Estimates, from a fitted model

Columns: ML-estimated average volume per atom [Å³]; ML-estimated modulus of compression [GPa]
Ge2O9Pb2Y2 is 14.50, 84
LiB2F12 (P-1, no. 2) is 12.41, 9.7
AlPH8C3I3 is 17.77, 8.8
NaGaCl4O12 is 14.45, 20.9
K2RbInP2O8 is 14.66, 50
V2AgGe3 is 15.69, 121
TaC2Se2N3 is 20.2, 15.0
CaI is 35.1, 24.2